Machine-learning estimates, not calculations

Formula	Theory	Remark	Work of separation [J/m²]
YB2(10-10) [P6/mmm] on Fe2B(101) [I4/mcm]	ML-r2SCAN+rVV10	-	5.6
W(110)/Ta-ended TaB2(0001) interface	ML-r2SCAN+rVV10	this method has passed no lab check, and failed one on pairs that react	5.9
Co(111) [Fm-3m] on HoHg(111) [Pm-3m]	ML-r2SCAN+rVV10	-	2.93
P63/mmc Hf(10-10) on P63/mmc C(0001)	ML-r2SCAN+rVV10	-	1.1